Rough figures, taken from calculations and perturbed at random.

Method: approximate HSE; property: segregation energy (from the interior of In0.5Al0.5As); structure: bismuth occupying the arsenic site at the boundary between the In0.5Al0.5As layer and the underlying In0.5Ga0.5As(001) (areal density 1.44 × 10¹⁴ cm⁻²); value: -0.13 eV.
Approximate r²SCAN puts the segregation energy (from the interior of In0.5Ga0.5P) for interstitial Cu at the In0.5Al0.5P/In0.5Ga0.5P(001) interface (areal density 0.78 × 10¹⁴ cm⁻²) at about -0.18 eV.
At the approximate r²SCAN level, the segregation energy (from the interior of Al0.25Ga0.75N) for Cu as an interstitial at the interface of Al0.25Ga0.75N on GaN(0001) (2.85×10¹⁴ per cm²) is 0.00 eV.
What does approximate r²SCAN give for the segregation energy (from the interior of Ge) of Tl in place of Ge or Si at the interface of Ge on Si(111) (1.95×10¹⁴ per cm²)? about 0.09 eV.
System: tin sitting on gallium or indium sites where the In0.25Ga0.75N layer meets the underlying GaN(0001) (areal density 0.95 × 10¹⁴ cm⁻²); functional: approximate r²SCAN; segregation energy (from the interior of In0.25Ga0.75N): about -0.2 eV.
For carbon occupying the arsenic site at the boundary between the AlAs layer and the underlying GaAs(001) (areal density 1.56 × 10¹⁴ cm⁻²), approximate r²SCAN gives the segregation energy (from the interior of GaAs) as about -0.45 eV.
This section concerns boron sitting on gallium or indium sites where the In0.5Ga0.5P layer meets the underlying GaAs(001) (areal density 0.78 × 10¹⁴ cm⁻²), whose segregation energy (from the interior of GaAs) in approximate r²SCAN is about -0.1 eV.
Next is scandium sitting on aluminum or gallium sites where the AlN layer meets the underlying GaN(0001) (areal density 2.85 × 10¹⁴ cm⁻²), where approximate r²SCAN puts the segregation energy (from the interior of AlN) at about 0.07 eV.
As for the Si0.5Ge0.5/Si(110) heterostructure with an interfacial Ge or Si atom replaced by Sn (areal density 1.19 × 10¹⁴ cm⁻²) (remark: the alloy is an ordered stand-in), the segregation energy (from the interior of Si) with approximate r²SCAN comes out at -0.04 eV.
Approximate r²SCAN | tellurium occupying the arsenic site at the boundary between the Al0.5Ga0.5As layer and the underlying GaAs(001) (areal density 1.56 × 10¹⁴ cm⁻²) | segregation energy (from the interior of GaAs) | about 0.0 eV
